Approximate values: calculated results with some random noise added.

As for the Nb–vacancy complex (Nb(Ti)–V(Ti)) in anatase (TiO2) (remark: the host may rearrange around Nb_Ti–v_Ti(0); the host may rearrange around v_Ti(0)), the binding energy E_b (neutral pair from neutral constituents, positive if bound) with approximate HSE06 comes out at 2.64 eV.
For reference, the approximate HSE06 migration barrier height along [0 1 0] for migration of the Be interstitial in ordered crystalline InGaZnO4 (q = +2) is about 1.17 eV.
For a system consisting of the C–Ca complex (C(O)–Ca(Hf)) in monoclinic HfO2 (remark: the host may rearrange around C_O–Ca_Hf(+4)), the approximate PBE0 (+2/+4) transition level above the valence band is about 3.1 eV.
The value we adopt for the approximate r2SCAN vacancy formation energy of vacancy-mediated Si diffusion on the Au sublattice in fcc Au is about 0.3 eV.
The conduction band offset of LaOCl with respect to HfSe2 that approximate r²SCAN+rVV10 with HSE06 band edges assigns to LaOCl on HfSe2 is about 3.16 eV.
We consider the W0.5Mo0.5S2/GeI2 vdW heterojunction, for which the approximate r²SCAN+rVV10 with HSE06 band edges conduction band offset of Mo0.5W0.5S2 with respect to GeI2 is about -0.16 eV.
Approximate HSE06 puts the migration barrier height along [1 0 0] for migration of the In interstitial in ordered ferroelectric HfZrO4 (q = +3) (remark: r2SCAN's barrier changed by +0.40 eV from the smaller supercell to the larger, so it may not be converged in the cell's size) at about 2.5 eV.
